Estimated by a model fitted to DFT

Crystal; Theory; Remark; Interface separation energy [J m⁻²]
rhombohedral BiAlO3(11-20)/cubic MgSc2S4(110) interface; estimated r2SCAN+rVV10; -; 1.46
monoclinic Cu2GeS3(010)/rhombohedral Ba3W2O9(01-12) interface; estimated r2SCAN+rVV10; -; 0.7
hexagonal HfB2(10-11)/hexagonal Hf3Al3C5(0001) interface; estimated r2SCAN+rVV10; -; 3.17
orthorhombic CaAg(111)/tetragonal SnO2(101) interface; estimated r2SCAN+rVV10; this method failed a lab check: work of separation; 2.83
cubic LuIr2(100)/cubic TiIr3(100) interface; estimated r2SCAN+rVV10; -; 5.14
cubic Ta(111)/orthorhombic HfTe5(010) interface; estimated r2SCAN+rVV10; -; 2.14
R-3m Ti5Al2C3(0001) on Fm-3m Ir(100); estimated r2SCAN+rVV10; -; 6.65
orthorhombic LaRh(111)/cubic RbAu(110) interface; estimated r2SCAN+rVV10; this method failed a lab check: work of separation; 1.01
hexagonal AlB2(10-12)/monoclinic Ga4GeO8(001) interface; estimated r2SCAN+rVV10; this method failed a lab check: work of separation; 2.93
cubic TmMg(100)/hexagonal WC(10-10) interface; estimated r2SCAN+rVV10; -; 4.09
rhombohedral B13C2(0001)/cubic LaMg(110) interface; estimated r2SCAN+rVV10; -; 3.26
cubic ScPt(110)/tetragonal WSi2(001) interface; estimated r2SCAN+rVV10; -; 3.52
hexagonal NbGe2(0001)/monoclinic NbAs2(10-1) interface; estimated r2SCAN+rVV10; -; 1.91
P41212 Ti5Si4(001) on Pnma SrCaSi(100); estimated r2SCAN+rVV10; this method failed a lab check: work of separation; 1.81
cubic CaF2(110)/orthorhombic GdAlO3(100) interface; estimated r2SCAN+rVV10; -; 1.67
Pnna BiTaO4(100) on P4/mbm KAlF4(102); estimated r2SCAN+rVV10; -; 0.64